Machine-learning estimates, not calculations

Compound	Theory	Interfacial work of separation [J/m²]
Fm-3m Co (111)/Fm-3m NiSi2 (111) stack	ML-estimated r²SCAN+rVV10	3.47